A fitted model's guesses for materials that may not exist (not calculations).

## α-cristobalite-type SiO2(111) covered by Ag(111)
ML-r²SCAN+rVV10 results
remark: this method failed a lab check
work of separation: 0.6 J/m²

## amorphous S0.44Ge0.32Se0.24
an ML model of a learned potential results
density: 3.0 g/cm³

## Sn4SbSe3(001) (space group I4/mmm)
ML-r²SCAN+rVV10 results
surface energy: 0.4 J/m²

## La2Ge (space group I4/mcm)
ML-r²SCAN+rVV10, quasi-harmonic to first order results
mean linear thermal expansion at 300 K by r2SCAN: 12 10⁻⁶/K

## Y3Rh9Sn3Si2 (space group P-62m)
ML-r2SCAN results
bulk modulus: 170 GPa

## Nb2Se on CdS(000-1)
ML-r2SCAN results
interface energy: -0.3 J/m²

## Ba2Sr(O2)3 (space group C2/m)
ML-r2SCAN results
remark: without LO-TO splitting
highest zone-center phonon frequency: 945 cm⁻¹

## β-AlGaO3/β-Al0.5In0.5GaO3 (substrate: β-AlIn0.5Ga0.5O3(−201))
an ML model of a dielectric-dependent hybrid + SOC results
remark: this method failed a lab check
hole barrier from the first layer into the second: -0.5 eV

## TiO2-terminated BaTiO3(001) covered by Pt(001)
ML-r²SCAN+rVV10 with HSE06 band edges results
electron barrier: 0.5 eV

## P4/mmm NbRu(111) on Fm-3m Ar(111)
ML-r²SCAN+rVV10 with HSE06 band edges results
remark: this method failed a lab check
electron barrier: 2.7 eV

## TiAl7 (space group Fm-3m)
ML-r2SCAN results
mean linear thermal expansion at 300 K: 15 ppm/K

## ZnAlCrO4 (space group P2_1)
ML-r²SCAN+U results
hole mass: 6 m_e